SrCaBaSbP in No. 84
functional: ML-r2SCAN+rVV10
CBM effective mass: 0.47 mₑ